Estimated by a model fitted to DFT

Compound  Space group  System  Method  Result
beta-Si3N4  P63/m  nearest-neighbor pair of O in place of one N atom and an Ag atom occupying a Si site  ML-estimated HSE06  binding energy in the neutral charge state 5.1 eV
beta-SiC  -  complex of a V_Si vacancy and a Na atom at an interstitial site  ML-HSE06  binding energy at E_F = the conduction band's bottom 2.28 eV